According to ML-DFT (r2SCAN), rhombohedral LaScS<sub>2</sub> (space group R3m) has a daylight through a 10 nm film of 70.7 %. According to ML-DFT (r2SCAN), orthorhombic TaNi<sub>2</sub>Cu (space group Pmmn) has a bulk over shear modulus of 2.90. At the ML-r2SCAN+rVV10 level, Ccce AuSn4(010) on Fm-3m Al(110), fit 3 shows a contact potential of 0.08 eV. According to ML-DFT (r2SCAN), tetragonal NbZn<sub>2</sub>Cu<sub>8</sub>Pd<sub>2</sub> (space group I-4m2) has an estimated band gap with spin-orbit coupling of 0.00 eV.